Approximate values from a learned model for materials that may not exist:

We ran ML-r2SCAN+D3 on amorphous As12Ga8Te70Se10 (remark: a learned potential made the glass) and found that its formation energy per atom (ΔE_f) is 0.01 eV atom⁻¹.